Machine-learning estimates, not calculations

Imm2 SrSi<sub>6</sub>N<sub>8</sub>(100) deposited on I4/mmm Na<sub>4</sub>OI<sub>2</sub>(001) by estimated r²SCAN+rVV10 → work of separation 0.54 J/m²
I4/mmm MoSi<sub>2</sub>(001) deposited on P6<sub>3</sub>/mmc NiAs(10-10) by estimated r²SCAN+rVV10 → work of separation 1.94 J/m²